Estimates, from a fitted model

For each compound: ML-estimated Vickers hardness [GPa]; ML-estimated energy of formation [eV per atom]
Ti0.23Ta0.77C (titanium tantalum carbide) | 26.1 -0.84
LiCaAs | 4.04 -1.16
rhodium(III) bromide | 1.71 -0.59
PtSb0.57Bi0.55Ge0.8 | 5.4 -0.41
manganese germanium diarsenide | 3.87 -0.18
SiEu | 3.95 -0.72
KCl0.1Br0.9 | 0.078 -2.06
Pd0.9312Cl0.0288Yb0.02Dy1.02Ag0.03Se0.94S0.02 | 3.68 -1.39
rhenium monocarbide | 19.6 -0.01
ErN4Nb | 14.5 -1.07
Rh0.978Ru0.026Au0.006Al0.0012Ni0.0048As | 7.4 -0.51
intermetallic TaZrTi | 2.92 -0.04
LuRh3C (lutetium rhodium carbide) | 4.56 -0.58
lutetium(III) selenide | 2.87 -2.02
Mn0.25Ru0.75HO2 | 8.3 -1.18
Co1.62Cr0.38FeGe (cobalt chromium iron germanide) | 6.1 -0.21